Estimates for ideal, clean interfaces

1. tetragonal Ba2ZrO4(001)/orthorhombic strontium zirconate (010): surrogate r2SCAN+rVV10 work per unit area to separate the interface into two free surfaces 2.58 J m-2
2. hexagonal Hf3Al3C5(0001)/cubic rhodium silicide (100): surrogate r2SCAN+rVV10 work per unit area to separate the interface into two free surfaces 3.12 J m-2
3. I4/m Ga2Te5(100) on R-3m RbTmS2(0001): surrogate r2SCAN+rVV10 work per unit area to separate the interface into two free surfaces 0.34 J m-2
4. hexagonal titanium diboride (10-12)/orthorhombic Cu2SnTe3(010): surrogate r2SCAN+rVV10 work per unit area to separate the interface into two free surfaces 2.37 J m-2
5. Ni(111) on Si2N2O(110) (sinoite structure): surrogate r2SCAN+rVV10 (remark: this method failed its lab check) reversible work per unit area to separate the interface into two free surfaces 2.12 J m-2
6. Fm-3m YB12(100) on C2/c BiVO4(010): surrogate r2SCAN+rVV10 (remark: this method failed a lab check: work of separation) work per unit area to separate the interface into two free surfaces 2.27 J m-2
7. cubic NdMg2(110)/cubic potassium(110): surrogate r2SCAN+rVV10 work per unit area to separate the interface into two free surfaces 0.63 J m-2
8. P43212 Cu2S(100) on R-3m SrCN2(01-12): surrogate r2SCAN+rVV10 work per unit area to separate the interface into two free surfaces 0.56 J m-2